Estimates for ideal, clean interfaces

TiO(20-1) [C2/m]/LaGa2(10-12) [P6/mmm] stack by surrogate r2SCAN+rVV10 => W_sep 1.61 J/m2
Fddd Sc2Se3(001) on F-43m SiGe(110) by surrogate r2SCAN+rVV10 => W_sep 1.34 J/m2
R-3m CaCN2(01-12) on Fddd Sc2Se3(001) by surrogate r2SCAN+rVV10 => W_sep 1.03 J/m2
TiSe2(0001) [P-3m1]/Sr2Ge(010) [Pnma] stack by surrogate r2SCAN+rVV10 (remark: this method failed a lab check: work of separation) => W_sep 1.27 J/m2
SrTl(111) [Pm-3m]/SrHCl(001) [P4/nmm] stack by surrogate r2SCAN+rVV10 (remark: this method failed a lab check: work of separation) => W_sep 0.29 J/m2
Pm-3m NbO(100) on P6/mmm AlB2(10-11) by surrogate r2SCAN+rVV10 => W_sep 3.47 J/m2
Pd(100) [Fm-3m]/Hf2Te(001) [C2/m] stack by surrogate r2SCAN+rVV10 => W_sep 2.85 J/m2
BaCeO3(001) [Pnma]/TlI(001) [Cmcm] stack by surrogate r2SCAN+rVV10 => W_sep 0.77 J/m2
I41md NbP(103) on Pm-3m TiIr3(100) by surrogate r2SCAN+rVV10 => W_sep 4.47 J/m2
RbErS2(10-14) [R-3m]/SrAgP(0001) [P6_3/mmc] stack by surrogate r2SCAN+rVV10 => W_sep 0.89 J/m2
Ag(111) [Fm-3m]/Nb3Te(111) [Pm-3n] stack by surrogate r2SCAN+rVV10 => W_sep 2.46 J/m2
Co2Si(101) [Pnma]/LaSeF(0001) [P6_3/mmc] stack by surrogate r2SCAN+rVV10 (remark: this method failed a lab check: work of separation) => W_sep 1.06 J/m2
ZrRh3(111) [Pm-3m]/NbTe2(10-1) [C2/m] stack by surrogate r2SCAN+rVV10 => W_sep 1.83 J/m2
Mn2Au(001) [I4/mmm]/BaSnO3(100) [Pm-3m] stack by surrogate r2SCAN+rVV10 (remark: this method failed a lab check: work of separation) => W_sep 2.42 J/m2
CaTe(100) [Fm-3m]/CuPN2(101) [I-42d] stack by surrogate r2SCAN+rVV10 => W_sep 1.67 J/m2
Zr2Se(010) [Pnnm]/ZrO2(111) [Fm-3m] stack by surrogate r2SCAN+rVV10 (remark: this method failed a lab check: work of separation) => W_sep 2.16 J/m2
Ti3SiC2(0001) [P6_3/mmc]/Cu2O(111) [Pn-3m] stack by surrogate r2SCAN+rVV10 (remark: this method failed a lab check: work of separation) => W_sep 5.18 J/m2
LuMg(100) [Pm-3m]/Ru4Si3(001) [Pnma] stack by surrogate r2SCAN+rVV10 => W_sep 3.64 J/m2
FeSn(10-10) [P6/mmm]/Ti2O3(0001) [R-3c] stack by surrogate r2SCAN+rVV10 => W_sep 1.89 J/m2
CaSc2O4(001) [Pnma]/AgLaOS(001) [P4/nmm] stack by surrogate r2SCAN+rVV10 => W_sep 1.01 J/m2
Pnma NdScO3(001) on R-3m Ba3As2O8(01-12) by surrogate r2SCAN+rVV10 => W_sep 1.38 J/m2
GaN(11-20) [P6_3mc]/NiSi3P4(101) [I-42m] stack by surrogate r2SCAN+rVV10 => W_sep 1.59 J/m2
Na(110) on YAlO3(100) (orthorhombic perovskite structure) by surrogate r2SCAN+rVV10 (remark: this method failed a lab check: a work of adhesion's change between two substrates) => W_sep 0.71 J/m2
Pm-3m BaNbO3(100) on R-3m RbHoS2(0001) by surrogate r2SCAN+rVV10 (remark: this method failed a lab check: work of separation) => W_sep 0.49 J/m2
R-3m CuAlO2(01-12) on P4/nmm LaOF(001) by surrogate r2SCAN+rVV10 => W_sep 1.12 J/m2
Fe3Al2Si4(010) [Cmcm]/K2Te(110) [Fm-3m] stack by surrogate r2SCAN+rVV10 (remark: this method failed a lab check: work of separation) => W_sep 0.64 J/m2
Fm-3m HfN(100) on Fd-3m LuIr2(110) by surrogate r2SCAN+rVV10 => W_sep 3.68 J/m2
Fm-3m Pb(111) on P42/mnm IrO2(110) by surrogate r2SCAN+rVV10 => W_sep 1.94 J/m2
ZrAl3(101) [I4/mmm]/TiTc(100) [Pm-3m] stack by surrogate r2SCAN+rVV10 => W_sep 4.65 J/m2
AuZn(110) [Pm-3m]/CaCd2As2(10-11) [P-3m1] stack by surrogate r2SCAN+rVV10 (remark: this method failed a lab check: work of separation) => W_sep 1.08 J/m2
RhTe(10-10) [P6_3/mmc]/HfO2(110) [Pca2_1] stack by surrogate r2SCAN+rVV10 (remark: this method failed a lab check: work of separation) => W_sep 0.52 J/m2
Immm Nb3B4(101) on P42/nmc HfO2(101) by surrogate r2SCAN+rVV10 (remark: this method failed a lab check: work of separation) => W_sep 2.44 J/m2